crystal & theory & remark & hole barrier from the first layer into the second [eV] \\
\hline
junction between Ge and Zn$_{0.5625}$Cd$_{0.4375}$S$_{0.9375}$Te$_{0.0625}$ (substrate: GaAs(110)) & ML-HSE06 + SOC & this method failed a lab check & 1.8 \\
junction between Al$_{0.0625}$Ga$_{0.9375}$As$_{0.625}$P$_{0.375}$ and ZnS (substrate: AlP(110)) & ML-HSE06 + SOC & this method failed a lab check & 1.6 \\